Machine-learning estimates, not calculations

Compound  Method  Work of separation W_sep [J m⁻²]
TiIr3(100)/NiGe(001) interface  ML-predicted r²SCAN+rVV10  4